Machine-learning estimates, not calculations

Formula & Symmetry & Case & Functional & Remark & Result \\
\hline
zinc-blende GaP & F-43m & F_P-Se_P complex & ML-predicted HSE06 & shallow levels aren't counted & +1/-1 level relative to the VBM 1.62 eV \\
4H-SiC & - & complex of substitutional scandium on the silicon sublattice and a copper atom at an interstitial site & ML-predicted HSE06 & shallow levels aren't counted & transition level above valence band (+1/0) 0.19 eV \\
wurtzite GaN & - & complex of a single Zn atom replacing Ga and interstitial C at nearest-neighbour separation & ML-estimated HSE06 & - & binding energy with pair and constituents neutral 2.7 eV \\
zinc-blende InP & F-43m & Ga on P's site next to S on P's site & surrogate HSE06 & - & binding energy (positive if they attract) (Ga_P(0) + S_P(+1) → Ga_P–S_P(+1)) 0.18 eV \\
HfO2 & Pca21 & Co at an interstitial site adjacent to an empty O lattice site & surrogate HSE06 & shallow levels aren't counted & ε(+3/+1) measured down from the conduction band edge 2.63 eV \\
bcc W & - & P substituting W and migrating via a W vacancy & ML-r2SCAN & - & rate-limiting migration barrier 1.95 eV \\
CaF2 & Fm-3m & nearest-neighbour pair of N occupying one F site and Al substituting for Ca & ML-estimated HSE06 & shallow levels aren't counted & +1/0 charge-state transition energy above the VBM 3.11 eV \\
alpha-quartz SiO2 & P3221 & K_i defect with substitutional As on the O site as its nearest neighbour & ML-predicted HSE06 & - & binding energy (positive if they attract) (As_O(0) + K_i(+1) → As_O–K_i(+1)) 0.43 eV \\
monoclinic ZrO2 & - & Re on Zr's site next to a vacancy of Zr & ML-HSE06 & shallow levels aren't counted & location of ε(+3/+2) above the valence band edge 1.02 eV \\
zinc-blende SiGe & - & N on Ge's site next to a vacancy of Si, an ordered alloy & surrogate HSE06 & shallow levels aren't counted & position of the -1/-2 level above the VBM 0.86 eV \\
2H-WSe2 & - & Mn_W-V_Se pair & ML-estimated HSE06 & - & charge-neutral pair binding energy 0.41 eV \\
quartz-type GeO2 & - & C-on-Ge substitution as a nearest neighbour of Mg occupying one Ge site & ML-estimated HSE06 & shallow levels aren't counted & transition level for +2/+1 relative to the VBM 0.61 eV \\
α-Al2O3 & - & Sc on Al's site next to Zn on Al's site & ML-predicted HSE06 & - & binding energy for Sc_Al(0) + Zn_Al(-1) → Sc_Al–Zn_Al(-1) 0.11 eV \\
zinc-blende ZnSe & F-43m & extra Co atom between lattice sites and the Mo-on-Zn substitution side by side & estimated HSE06 & shallow levels aren't counted & energy of the +2/+1 transition above the valence band top 0.76 eV \\
anatase TiO2 & I41/amd & Re_Ti-Cl_i complex & surrogate HSE06 & - & energy lowering upon pairing, Re_Ti(+1) + Cl_i(0) → Re_Ti–Cl_i(+1) 0.2 eV \\
rutile SnO2 & - & first-neighbour pair formed by one Cl atom in an interstitial position and an interstitial H atom & ML-HSE06 & - & pair binding energy at total charge 0 0.08 eV \\